Predictions of a model fitted to DFT for possibly hypothetical materials.

With ML-DFT-r2SCAN, we obtain for RhAl3 (Cm) a phonon-limited resistivity at 300 K of 39 μΩ cm.
Calculations on the (101) facet of ZrSc8P4 (I4/mmm, No. 139) with ML-DFT-r2SCAN yield a surface energy of 1.3 J/m2.
With ML-HSE06 with spin–orbit coupling, we obtain for the GaAs0.8125P0.1875–Al0.1875Ga0.8125As heterointerface on GaAs(110) (remark: this method failed a lab check) an electron barrier from the first layer into the second of 0.1 eV.
Calculations on Sr2ScTe2Se (Pmmn, No. 59) with ML-DFT-HSE06 yield an estimated band gap of 0.0 eV.
Calculations on the (100) facet of cadmium indium sulfide (I-4, No. 82) with ML-r²SCAN+rVV10 yield an ionization energy of 6.5 eV.
Calculations on amorphous Fe60Y9B31 with ML-DFT-r2SCAN (remark: a learned potential made the glass) yield a formation energy of 0.0 eV/atom.
With ML-r²SCAN+rVV10, we obtain for B9H8I2O (P21) an estimated band gap of 3.4 eV.
With ML-r²SCAN+U, we obtain for CaFeNpO6 (I2_13, No. 199) an estimated band gap of 1.5 eV.
With ML-r²SCAN+rVV10, we obtain for C12H9ClN4O3 (Cc) a formation energy of -0.1 eV/atom.
Calculations on monolayer GeSe on Bi(0001) with ML-r²SCAN+rVV10 yield a unrelaxed work of separation of 0.4 J/m².
Calculations on YVF6 (Pmn2_1, No. 31) with ML-r²SCAN+U (remark: without LO-TO splitting) yield a highest zone-center phonon frequency of 630 cm-1.
With ML-r²SCAN+rVV10, we obtain for calcium nitride (Pc, No. 7) a shear modulus of 34 GPa.
With ML-r²SCAN+U, we obtain for MnV2MoO6 (R3) a hole mass of 7 m_e.
Calculations on Ca3Mn on top of a-Al2O3 with ML-DFT-r2SCAN (remark: a learned potential made the glass) yield a unrelaxed work of separation of 2.8 J/m².
With ML-r²SCAN+rVV10 with HSE06 band edges, we obtain for a potassium chloride (100) (Fm-3m)/scandium niobate (110) (P2/c) junction a valence offset (film less substrate) of 0.0 eV.
Calculations on the (11-3) facet of Ca2MnIr2 (C2/c, No. 15) with ML-DFT-r2SCAN yield a surface energy of 1.2 J/m2.
With ML-DFT-r2SCAN, we obtain for Al4SnSe7 (Pmn2_1, No. 31) a mean electron effective mass of 0.8 m_e.
With ML-r²SCAN+rVV10 with HSE06 band edges, we obtain for Ca-terminated calcium titanate (010) (orthorhombic perovskite type) covered by gold (111) an electron barrier of 2.1 eV.
Calculations on the β-Al1.25In0.5Ga0.25O3–β-Al1.25In0.25Ga0.5O3 heterointerface on β-Ga2O3(010) with an ML model of a dielectric-dependent hybrid with spin–orbit coupling (remark: this method failed a lab check) yield an electron barrier from the first layer into the second of 0.4 eV.
With ML-r²SCAN+rVV10 with HSE06 band edges, we obtain for strontium fluoride (110) (fluorite type) covered by Cu3Au (111) an electron barrier of 4.2 eV.
Calculations on Co8H12CdN8O4 (P2_1/c, No. 14) with ML-r²SCAN+rVV10 yield a mean electron effective mass of 4 m_e.
Calculations on Lu4Si4Mo2Cl2O19 (P-1, No. 2) with ML-DFT-HSE06 yield an electronic permittivity of 3.2.
With an ML model of a dielectric-dependent hybrid with spin–orbit coupling, we obtain for the β-Al0.75In0.5Ga0.75O3–β-Ga2O3 heterointerface on β-In0.25Ga1.75O3(010) (remark: this method failed a lab check) an electron barrier from the first layer into the second of -0.1 eV.
Calculations on Tm2Si3O3N4 (P-42_1m, No. 113) with ML-DFT-HSE06 yield an electronic permittivity of 4.0.